Surrogate-model predictions

Crystal & Space group & Case & Method & Long-range migration barrier [eV] \\
\hline
SiC & P63mc & As_Si bound to a nearest-neighbour Si vacancy in charge state 0, 4H & surrogate HSE06 & 5.1 \\